Estimated by a model fitted to DFT

| Formula | Method | Remark | Work of separation [J/m²] |
|---|---|---|---|
| Ba(110) deposited on orthorhombic perovskite-structured LaGaO3(010) | ML-r2SCAN+rVV10 | this method failed a lab check: a work of adhesion's change between two substrates | 2.93 |